These calculated values have been blurred a little, so none is exact

approximate DFT (r2SCAN) run on 4H-SiC, tungsten interstitial migration, net charge 0 finished: (0 0 1) in-plane migration barrier = 2.82 eV